Learned estimates of DFT results for real and hypothetical materials:

| compound | theory | remark | threshold shift [V] |
|---|---|---|---|
| amorphous SiO2/HfO2 interface modified by an oxide layer of 50 at.% Hg and 50 at.% W on a cation basis | ML-r²SCAN | a learned potential made the glass; this method failed a lab check; the HfO2 is largely crystalline | -0.659 |